# Surrogate-model predictions for known or invented materials (not simulated directly)

ML-r2SCAN shifted to the HSE06 gap run on CsBe3SbO6 (R-3c) finished: index of refraction for c-polarized light (589 nm) = 1.76
ML-r2SCAN shifted to the HSE06 gap run on CsK9Zn6I7F19 (Cc) finished: index of refraction for c-polarized light (589 nm) = 1.78
ML-r2SCAN+U+rVV10 shifted to the HSE06 gap run on ZrTiI6 (C2/m) finished: index of refraction for c-polarized light (589 nm) = 2.54
ML-r2SCAN shifted to the HSE06 gap run on KBa6YCd3W2O17 (P1) finished: index of refraction for c-polarized light (589 nm) = 2.09
ML-r2SCAN+rVV10 shifted to the HSE06 gap run on Rb3Na3MgBr8 (R-3m) finished: index of refraction for c-polarized light (589 nm) = 1.67
ML-r2SCAN+U shifted to the HSE06 gap run on La3Mn2B2Pb3W4O22 (Pnma) finished: index of refraction for c-polarized light (589 nm) = 2.24
ML-r2SCAN shifted to the HSE06 gap run on TlCl2 (I4/mmm) finished: index of refraction for c-polarized light (589 nm) = 2.19
ML-r2SCAN shifted to the HSE06 gap run on Mg3Ag3Ir3Pb2S13 (Pc) finished: index of refraction for c-polarized light (589 nm) = 3.49
ML-r2SCAN+rVV10 shifted to the HSE06 gap run on Li2FrScCl6 (R-3) finished: index of refraction for c-polarized light (589 nm) = 1.70
ML-r2SCAN+U shifted to the HSE06 gap run on RbInNpCl6 (P42nm) finished: index of refraction for c-polarized light (589 nm) = 1.88
ML-r2SCAN shifted to the HSE06 gap run on CsThMo2O8Cl (P4/nmm) finished: index of refraction for c-polarized light (589 nm) = 1.94
ML-r2SCAN+rVV10 shifted to the HSE06 gap run on IBr7 (Aea2) finished: index of refraction for c-polarized light (589 nm) = 3.01